A machine-learned model estimated all of the following values to approximate the stated functional; they are not calculations or measurements. Some random noise has been added.

With the ML-predicted HSE06 functional, the pair binding energy for neutral defects (positive means attraction) for a F interstitial complexed with C at the Se position in ZnSe works out to about 1.6 eV.
For reference, the ML-predicted r2SCAN relaxed work of separation (impurity left on the energetically preferred surface) for MgB-terminated aluminium diboride-structured MgB2 (10-14) covered first with Cl at 1.50 monolayer coverage and then with Bi (0001) (remark: not checked against measurements) is about 0.10 J/m².
The value we adopt for the ML-predicted HSE06 complex binding energy for neutral pair from neutral constituents (isolated defects minus complex) of substitutional N on the O site adjacent to substitutional Se on the O site in tetragonal SrTiO3 is 0.1 eV.
Entry for the Sb (0001)/Mo-terminated cubic perovskite-structured SrMoO3 (001) junction incorporating 8.8e14 N atoms per square centimetre (remark: this method has passed no lab check, and failed one on pairs that react): ML-predicted r²SCAN+rVV10 relaxed separation work = 0.4 J/m².
Density functional theory with ML-predicted r2SCAN puts the bulk-to-interface segregation energy for N on a host lattice site located at the Si (001)/Sr boundary (remark: an idealized interface) at about -2.50 eV.
The short answer is that the ML-predicted HSE06 binding energy (positive if they attract) (between neutral defects) for a Na$_\text{i}$-Si$_\text{As}$ pair in CuAu-I ordered As$_2$GaIn (No. 115, ordered alloy) is about 0.7 eV.
What does ML-predicted r2SCAN give for the work of adhesion (energy per area to part the interface into relaxed surfaces, leaving the impurity where the energy is lower) of a film of Y (0001) on Ta-terminated CuAl2-structured Ta2B (001) with 13.5 atoms/nm² of C at the interface (remark: not checked against measurements)? 3.79 J/m².
For the manganese-vacancy pair (Mn_i–V_Hf) in monoclinic ordered Hf0.5Zr0.5O2 (Pc, monoclinic, alloy with ordered site occupancy), the E_bind (energy released on pairing) for neutral defects at the ML-predicted HSE06 level of theory is about 9.64 eV.
